Surrogate-model predictions

Q: What does ML-estimated r2SCAN+rVV10 give for P-31c Ti3O(10-10) on P-421m BaTe3(100) (remark: this method failed a lab check: work of separation)?
A: The work of separation is 2.77 J/m².

Task: estimate the ML-estimated r2SCAN+rVV10 result for Pt3Sn (111) in contact with WO3 (001) (remark: this method failed a lab check: a work of adhesion's change between two substrates).
Answer: work of separation 0.67 J/m²

Q: What does ML-estimated r2SCAN+rVV10 give for tetragonal AlInP2 (100) [zincblende (110)]/orthorhombic BaPdS2 (010)?
A: The work of separation is 0.74 J/m².

Task: estimate the ML-estimated r2SCAN+rVV10 result for cubic MgAu (111)/tetragonal TiH2 (101).
Answer: work of separation 1.48 J/m²

Q: What does ML-estimated r2SCAN+rVV10 give for Ce (001) in contact with Al-terminated Ta2AlC (0001) (remark: this method has passed no lab check, and failed one on pairs that react)?
A: The work of separation is 2.73 J/m².

Q: What does ML-estimated r2SCAN+rVV10 give for cubic YPt2 (110)/tetragonal HgCdTe2 (100) [zincblende (110)] (remark: this method failed a lab check: work of separation)?
A: The work of separation is 1.76 J/m².

Q: What does ML-estimated r2SCAN+rVV10 give for Al (111) in contact with PbF2 (111) (remark: this method failed a lab check: a work of adhesion's change between two substrates)?
A: The work of separation is 0.92 J/m².

Q: What does ML-estimated r2SCAN+rVV10 give for cubic NbIr3 (110)/cubic TbMg (100)?
A: The work of separation is 4.59 J/m².

Task: estimate the ML-estimated r2SCAN+rVV10 result for cubic Ti3AlN (100)/orthorhombic SrSn (111).
Answer: work of separation 1.58 J/m²

Q: What does ML-estimated r2SCAN+rVV10 give for Pm-3m TbZn(111) on I4/mcm Hf2Si(101)?
A: The work of separation is 2.85 J/m².

Task: estimate the ML-estimated r2SCAN+rVV10 result for cubic CoGa (110)/cubic Th (111).
Answer: work of separation 3.05 J/m²

Q: What does ML-estimated r2SCAN+rVV10 give for W (110) in contact with N-terminated Ta2N (0001) (remark: this method has passed no lab check, and failed one on pairs that react)?
A: The work of separation is 4.23 J/m².

Q: What does ML-estimated r2SCAN+rVV10 give for Ca (001) in contact with BaWO4 (001) (remark: this method failed a lab check: a work of adhesion's change between two substrates)?
A: The work of separation is 0.83 J/m².

Q: What does ML-estimated r2SCAN+rVV10 give for orthorhombic IrGe (001)/hexagonal NbN (10-10)?
A: The work of separation is 1.86 J/m².

Q: What does ML-estimated r2SCAN+rVV10 give for V (110) in contact with CaTiO3 (001) (remark: this method failed a lab check: a work of adhesion's change between two substrates)?
A: The work of separation is 2.52 J/m².

Task: estimate the ML-estimated r2SCAN+rVV10 result for orthorhombic HfSi2 (021)/orthorhombic BaAg2 (011).
Answer: work of separation 1.5 J/m²